{"formula": "Si4SbCu", "sg": "P4/mmm", "xc": "ML-r2SCAN meta-GGA", "E_coh per atom [eV per atom]": 3.97}
{"formula": "FeZn15Ge16SbAs24P7", "sg": "P1", "xc": "ML-r2SCAN meta-GGA", "E_coh per atom [eV per atom]": 3.06}
{"formula": "Sr2Ge3Zn2", "sg": "C2/m", "xc": "ML-r2SCAN meta-GGA", "E_coh per atom [eV per atom]": 3.04}
{"formula": "CaNi2Al9", "sg": "I41/amd", "xc": "ML-r2SCAN meta-GGA", "E_coh per atom [eV per atom]": 3.96}